| Crystal | Method | Remark | Modulus of elasticity in tension [GPa] |
|---|---|---|---|
| amorphous GeSbTe (atomic ratio Ge:Sb:Te = 7:15:78) | ML-r²SCAN+rVV10 | a learned potential made the glass | 20.4 |
| amorphous Ge29Ga29Se18Te24 | ML-r²SCAN+rVV10 | a learned potential made the glass | 45.0 |
| amorphous GaGeS (atomic ratio Ga:Ge:S = 10:48:42) | ML-r²SCAN+rVV10 | a learned potential made the glass | 51.8 |
| amorphous Te26.7Al4.9B4.9Mg4.5O31.9N27.1 | ML-r²SCAN+rVV10 | a learned potential made the glass | 55 |
| amorphous GeTeSe (atomic ratio Ge:Te:Se = 23:33:44) | ML-r²SCAN+rVV10 | a learned potential made the glass | 16.3 |
| amorphous Hf31.1Lu8.8O30.1N30.1 | ML-r²SCAN+rVV10 | a learned potential made the glass | 154 |
| amorphous Zr19.6Al5.6Si4.9Bi4.9O64.9 | ML-r²SCAN+rVV10 | a learned potential made the glass | 111 |
| amorphous Si27.09Hf5.69Al0.67O66.56 | ML-r²SCAN+rVV10 | a learned potential made the glass | 70 |
| amorphous Sr61Hf39 oxide | ML-r²SCAN+rVV10 | a learned potential made the glass | 74 |
| amorphous NbHfH (atomic ratio Nb:Hf:H = 51:20:29, mass density 1.553 g cm⁻³) | ML-r²SCAN+rVV10 | a learned potential made the glass | 94 |
| amorphous C83B10N7 at 2.851 g/cm³ | ML-r²SCAN+rVV10 | a learned potential made the glass | 529 |
| amorphous Ti54Al25Mg21 oxynitride with 10% N | ML-r²SCAN+rVV10 | a learned potential made the glass | 137 |
| amorphous Si69H22B9 oxynitride with 10% N | ML-r²SCAN+rVV10 | a learned potential made the glass | 67 |
| Sn0.78Pb0.13In0.09O1.82 glass | ML-r²SCAN+rVV10 | a learned potential made the glass | 104 |
| amorphous GeAsSb (atomic ratio Ge:As:Sb = 62:13:25) | ML-r²SCAN+rVV10 | a learned potential made the glass | 55 |
| amorphous GaGeTeSe (atomic ratio Ga:Ge:Te:Se = 7:54:30:9) | ML-r²SCAN+rVV10 | a learned potential made the glass | 41.3 |